These calculated values have been blurred a little, so none is exact

| compound | space group | case | theory | result |
|---|---|---|---|---|
| 4H-SiC | - | interstitial N atom adjacent to one H atom in an interstitial position | approximate HSE06 | +1/0 thermodynamic level (from VBM) 1.2 eV |
| HfO2 | Pca21 | vacancy on the O site | approximate HSE06 | energy of the 0/-1 transition above the valence band top 5.12 eV |
| wurtzite AlN | - | nearest-neighbour pair of one Zn atom in place of a host Al atom and one O atom in place of a host N atom | approximate HSE06 | transition level above valence band (+1/0) -0.09 eV |